Learned estimates of DFT results (not first-principles results)

Ge1 Na1 S1 (#166); ML-hybrid DFT (HSE06); estimated energy gap including spin-orbit interaction: 0.6 eV